Neural-network predictions for materials that may not exist (not simulated directly)

Task: estimate the ML-HSE06 hybrid DFT result for AlV3B8S12 [I4/mcm].
Answer: ion-clamped dielectric constant 7.22

Q: What does ML-r2SCAN meta-GGA give for the (210) surface of Y4IrTe [Pnma]?
A: The work function is 3.19 eV.